These calculated values have been blurred a little, so none is exact.

The approximate r2SCAN functional places the unrelaxed work of adhesion for a Zr₃Ru gate on a-HfSiO₄ (remark: a learned potential made the glass) at 3.26 J/m^2.
Property: unrelaxed work of adhesion; system: a MoNi gate on a-Al₂O₃ (remark: a learned potential made the glass); approximate r2SCAN value: 1.8 J/m^2.
Here the rigid work of separation for 1L-α-In₂Se₃ (tetrahedral In down) supported on Os(0001) (remark: the sheet didn't stay whole) is given by approximate r²SCAN+rVV10 as 2.34 J/m^2.
Here the unrelaxed work of adhesion for a largely disordered La gate on a-ZrO₂, with 4.5 interfacial O atoms per nm² (remark: a learned potential made the glass) is given by approximate r2SCAN as 4.84 J/m^2.
Next is 1L-GaSe supported on Ga(010), where approximate r²SCAN+rVV10 puts the rigid work of separation at about 0.06 J/m^2.
Turning to a crystalline Hf₃Nb gate on a-HfO₂ (remark: a learned potential made the glass), the approximate r2SCAN unrelaxed work of adhesion amounts to 3.52 J/m^2.
Result for 1L-InSe supported on Hf(0001) (remark: the sheet didn't stay whole), approximate r²SCAN+rVV10 level, rigid work of separation: 4.28 J/m^2.
We consider 1L-Bi₂Te₃ supported on AuIn₂(111), for which the approximate r²SCAN+rVV10 rigid work of separation is 0.07 J/m^2.
For the rigid work of separation of monolayer HfSe2 on WSi2(110), approximate r²SCAN+rVV10 yields about 0.47 J/m^2.
For the unrelaxed work of adhesion of an Ir gate on a-HfO₂ (remark: a learned potential made the glass), approximate r2SCAN yields 2.0 J/m^2.
The predicted unrelaxed work of adhesion for crystalline Ta3Tc on amorphous ZrO2 with 2 O/nm² between them (remark: a learned potential made the glass), using approximate r2SCAN, is 2.94 J/m^2.
Property: rigid work of separation; system: 1L-h-BN supported on VN(100); approximate r²SCAN+rVV10 value: about 0.50 J/m^2.
What does approximate r2SCAN give for the unrelaxed work of adhesion of a crystalline Nb gate on a-ZrO₂ (remark: a learned potential made the glass)? about 3.1 J/m^2.
What does approximate r2SCAN give for the unrelaxed work of adhesion of a Mo₃Ni gate on a-ZrO₂ (remark: a learned potential made the glass)? 2.84 J/m^2.
We consider a crystalline Ti₃V gate on a-HfO₂, with 2 interfacial O atoms per nm² (remark: a learned potential made the glass), for which the approximate r2SCAN unrelaxed work of adhesion is about 4.9 J/m^2.
Note that the approximate r²SCAN+rVV10 rigid work of separation for monolayer PbI2 on Hf(0001) (remark: the sheet didn't stay whole) is 2.58 J/m^2.
